ML estimates (not simulated directly).

Calculations on C11H11IB2O2 (space group P-1, #2) with ML-r2SCAN+rVV10 yield a hole mass of 6.3 m_e.

Calculations on K6 La1 Sb3 (space group R-3m, #166) (temperature: 300) with ML-DFT-r2SCAN yield a mean lattice thermal conductivity with one isotope of each element at 300 K by the Boltzmann equation in r2SCAN of 0.52 W/(m K).

Calculations on the (111) surface of Sc4Ge5Si2 (space group P4mm) with ML-DFT-r2SCAN yield a work function of 4.16 eV.

Calculations on La2 Mn2 O3 Se2 (space group I4/mmm, #139) with ML-r2SCAN and HSE06 yield a static permittivity of 28.1.